Formula	Functional	ρ [g/cm³]
amorphous Ge59Al15Te18Se8	an ML model of a learned potential	4.73